Q: What does ML-HSE06 give for GaLa2O6Sc in #14?
A: The predicted least direct gap is 6.20 eV.

Q: What does ML-r2SCAN+rVV10 give for CsYCaI6 in P312?
A: The predicted least direct gap is 3.81 eV.

Task: estimate the ML-r2SCAN result for YZrO2N in P-3m1.
Answer: predicted least direct gap 3.01 eV

Task: estimate the ML-HSE06 result for CdCl6SrTl2 in #148.
Answer: predicted least direct gap 5.14 eV